Nd2CuFe3 (Imm2), (114) surface | ML-DFT (PBEsol) | surface energy σ 1.4 J m-2